Estimates for ideal, clean interfaces

1. NdAlO3(10-14) on an AlNbO4(110) substrate: ML-r²SCAN+rVV10 work of separation 1.63 J/m²
2. P63/mmc V2AlC(0001) on P-3m1 MgBe2N2(10-11): ML-r²SCAN+rVV10 (remark: this method failed a lab check: work of separation) work of separation 1.7 J/m²
3. β-W(100) on an InSe(0001) [P-6m2] substrate: ML-r²SCAN+rVV10 (remark: this method failed a lab check: work of separation) work of separation 1.96 J/m²
4. Cd(0001) on a SbI3(0001) substrate: ML-r²SCAN+rVV10 (remark: this method failed a lab check: work of separation) work of separation 0.35 J/m²
5. Pt3Si(110) on a Ru(10-11) substrate: ML-r²SCAN+rVV10 work of separation 4.61 J/m²
6. Ta2Si(101) on an In4Se3(010) substrate: ML-r²SCAN+rVV10 (remark: this method failed a lab check: work of separation) work of separation 1.57 J/m²
7. AgScSe2(10-10) on a ZnO(0001)B substrate: ML-r²SCAN+rVV10 work of separation 0.97 J/m²
8. Im-3m Li(110) on Pnma Nb2C(100): ML-r²SCAN+rVV10 work of separation 2.2 J/m²
9. TiW(111) [bcc (111)] on a SrWO4(112) substrate: ML-r²SCAN+rVV10 (remark: this method failed a lab check: work of separation) work of separation 1.89 J/m²
10. P63/mmc Ti2GaN(0001) on Fm-3m Ac(111): ML-r²SCAN+rVV10 work of separation 2.6 J/m²
11. interface between Ir(111) and NbC(001) (rock salt type): ML-r²SCAN+rVV10 (remark: this method has passed no lab check, and failed one on pairs that react) work of separation 3.48 J/m²
12. 4H SiC(0001)A on a FeAs2(001) substrate: ML-r²SCAN+rVV10 work of separation 3.08 J/m²
13. Rh(111) on a Na3As(0001) substrate: ML-r²SCAN+rVV10 (remark: this method failed a lab check: work of separation) work of separation 1.47 J/m²
14. FeCo(110) on an YB4(100) substrate: ML-r²SCAN+rVV10 work of separation 2.55 J/m²
15. Pm-3m Mg3NF3(100) on I-42d AgAlS2(101): ML-r²SCAN+rVV10 work of separation 0.82 J/m²
16. Y2C(0001) on a TaTe2(20-1) substrate: ML-r²SCAN+rVV10 work of separation 2.41 J/m²
17. Cr2AlC(0001) on a VH2(111) substrate: ML-r²SCAN+rVV10 work of separation 4.46 J/m²
18. Zr(10-10) on a RbCl(100) substrate: ML-r²SCAN+rVV10 (remark: this method failed a lab check: work of separation) work of separation 0.58 J/m²
19. YbSi2(10-11) on a KMgH3(110) substrate: ML-r²SCAN+rVV10 (remark: this method failed a lab check: work of separation) work of separation 1.06 J/m²
20. Fm-3m InTe(110) on P4/mbm Mo3B2(201): ML-r²SCAN+rVV10 work of separation 2.08 J/m²
21. PtCoO2(0001) on a NbO(110) substrate: ML-r²SCAN+rVV10 work of separation 4.67 J/m²
22. interface between Sr(001) and SiO2(111) (α-cristobalite structure): ML-r²SCAN+rVV10 (remark: this method failed a lab check: a work of adhesion's change between two substrates) work of separation 1.43 J/m²
23. RuO2(110) on a ZrS3(001) substrate: ML-r²SCAN+rVV10 (remark: this method failed a lab check: work of separation) work of separation 0.31 J/m²
24. FeAl3Si2(001) on a BaNb4O6(100) substrate: ML-r²SCAN+rVV10 work of separation 2.97 J/m²
25. SrTl(110) on a Sb2Se3(100) substrate: ML-r²SCAN+rVV10 (remark: this method failed a lab check: work of separation) work of separation 1.09 J/m²
26. Rh(111) on ReB2(11−20) (rhenium diboride structure): ML-r²SCAN+rVV10 (remark: this method has passed no lab check, and failed one on pairs that react) work of separation 5.24 J/m²
27. As2Se3(010) on a PtO2(010) substrate: ML-r²SCAN+rVV10 work of separation 1.25 J/m²
28. PrMg2(111) on a MgSiAs2(100) substrate: ML-r²SCAN+rVV10 (remark: this method failed a lab check: work of separation) work of separation 2.13 J/m²
29. SnO2(100) on a TeO3(01-12) substrate: ML-r²SCAN+rVV10 work of separation 1.66 J/m²
30. rhombohedral InSe(0001) on a trigonal La2O3(0001) substrate: ML-r²SCAN+rVV10 work of separation 0.39 J/m²
31. Cu(100) on a SrZn2P2(0001) substrate: ML-r²SCAN+rVV10 (remark: this method failed a lab check: work of separation) work of separation 1.74 J/m²
32. MoN(11-20) on a Sb2Te3(0001) substrate: ML-r²SCAN+rVV10 (remark: this method failed a lab check: work of separation) work of separation 1.39 J/m²